# Surrogate-model predictions for real and hypothetical materials

formula; symmetry; theory; ideal solar conversion efficiency of a 0.5 micron thick PV cell without phonon-assisted absorption [%]
Cs₂NpO₄ (cesium neptunium oxide); I4/mmm; ML-r2SCAN shifted to the HSE06 gap; 0.1